Predictions of a model fitted to DFT for possibly hypothetical materials

ML-r²SCAN run on CsNi2S3 (No. 166) finished: bulk modulus B = 29 GPa
ML-r2SCAN+rVV10 run on B10H9NO6Ca (No. 2) finished: bulk modulus B = 21 GPa
ML-r²SCAN run on Ba5V5Ir6Pd4 (No. 225) finished: bulk modulus B = 90 GPa
ML-r²SCAN run on Ru2RhS (Amm2) finished: bulk modulus B = 238 GPa
ML-r²SCAN run on Nb2Ag3Pt15 (Pm-3m) finished: bulk modulus B = 238 GPa
ML-r²SCAN run on Y3CoF (No. 221) finished: bulk modulus B = 71 GPa
ML-r²SCAN run on Ca2NaIrO6 (No. 14) finished: bulk modulus B = 90 GPa
ML-r²SCAN run on Nb4Zn2GaSi (No. 123) finished: bulk modulus B = 166 GPa
ML-r²SCAN run on YIr3Cr2 (No. 74) finished: bulk modulus B = 189 GPa
ML-r²SCAN run on NbFe4Rh (No. 216) finished: bulk modulus B = 185 GPa
ML-r²SCAN run on La5Y5Ni2Ag8 (No. 10) finished: bulk modulus B = 58 GPa
ML-r2SCAN+U run on Na2Co2(C2O4)3·2H2O (P21/c) finished: bulk modulus B = 36 GPa
ML-r2SCAN+rVV10 run on Ti9As7P6Ru15 (No. 62) finished: bulk modulus B = 216 GPa
ML-r²SCAN run on Mg3GeF8 (No. 8) finished: bulk modulus B = 43 GPa
ML-r²SCAN run on AuZnIn2 (No. 38) finished: bulk modulus B = 68 GPa
ML-r²SCAN run on Ca2AlSnN (No. 123) finished: bulk modulus B = 68 GPa
ML-r2SCAN+rVV10 run on BaVZn2In2O8 (No. 35) finished: bulk modulus B = 124 GPa
ML-r²SCAN run on HfZr2NiIr3As4 (Pm) finished: bulk modulus B = 171 GPa
ML-r²SCAN run on Mg3BeSi6Hg2As8P4 (I-4) finished: bulk modulus B = 74 GPa
ML-r²SCAN run on Mg2NiSN (No. 123) finished: bulk modulus B = 111 GPa
ML-r²SCAN run on Re2SiMo2P4 (No. 119) finished: bulk modulus B = 234 GPa
ML-r²SCAN run on Ta8C (No. 136) finished: bulk modulus B = 223 GPa
ML-r²SCAN run on Lu2FeAl3 (No. 85) finished: bulk modulus B = 85 GPa
ML-r²SCAN run on TaFeGa3 (No. 63) finished: bulk modulus B = 137 GPa
ML-r²SCAN run on Ti4C2ON (No. 166) finished: bulk modulus B = 258 GPa
ML-r²SCAN run on CsC3S3 (No. 12) finished: bulk modulus B = 15 GPa
ML-r²SCAN run on SrMg2F11 (I4/mcm) finished: bulk modulus B = 53 GPa
ML-r2SCAN+U run on Li6NiO4 (P42/nmc) finished: bulk modulus B = 95 GPa
ML-r2SCAN+rVV10 run on Rb3K3Se4S2 (No. 189) finished: bulk modulus B = 20 GPa
ML-r²SCAN run on Ba3Sn2 (P4/mmm) finished: bulk modulus B = 25 GPa
ML-r²SCAN run on GaBe2RhO5 (No. 71) finished: bulk modulus B = 219 GPa
ML-r²SCAN run on Y4In12GeMo9Pt (No. 9) finished: bulk modulus B = 113 GPa